| crystal | symmetry | system | method | remark | result |
|---|---|---|---|---|---|
| YLaO3 | Pnma | W on Y's site, in the growth that favours it most | ML-r²SCAN with HSE06 band edges | further charges may be stable | midgap formation energy -0.10 eV |
| amorphous SiO₂/HfO₂ gate stack with NbO_x dipole layer | - | - | ML-r²SCAN | a learned potential made the glass; this method failed a lab check; the HfO2 is largely crystalline | ΔVt -0.238 V |
| Ta2NbTe6 | C2/m | (310) surface | ML-r²SCAN+rVV10 | - | work function 4.85 eV |
| monoclinic AgCuIn₂S₄ | Pc, #7 | hydrogen interstitial | ML-r²SCAN with HSE06 band edges | further charges may be stable | (0/-) charge transition level above the VBM 1.34 eV |